ML-r²SCAN+U+rVV10 shifted to the HSE06 gap gives Cs2ZnO2 [I4/mmm] a refractive index at 589 nm (across c) of 1.74.
ML-r²SCAN gives Pd3BaCl8 [P6_3mc] a density of 3.86 g/cm³.